- amorphous Co83Mg17 oxide: ML-r2SCAN+rVV10 (remark: a learned potential made the glass) Young's modulus E 110 GPa
- interface of In0.5Al0.0625Ga0.4375As with AlP0.1875As0.8125, strained to InP (001): ML-HSE06 with spin–orbit coupling (remark: this method failed a lab check) valence band offset ΔE_v (positive if lower in AlAs0.8125P0.1875) 0.39 eV
- Zr6VZn (space group I4/mmm): ML-r2SCAN bulk modulus B_0 95 GPa
- Ti6Mn2O (space group P-3m1), (10-10) facet: ML-r2SCAN workfunction 3.68 eV
- CsLuWSe2N2 (space group P2): ML-GW (G0W0 from r2SCAN) predicted E_g 3.16 eV
- Li4MgAl7Rh4 (space group R-3m), neutral missing lithium atom (v_Li), in the lithium-rich limit: ML-r2SCAN E_form 0.84 eV
- ZrCa2 (space group Cmcm), (021) surface: ML-RPBE O adsorption energy (RPBE) -3.00 eV
- film of Ta3B4 on zinc telluride (110): ML-r2SCAN interfacial energy 1.83 J/m2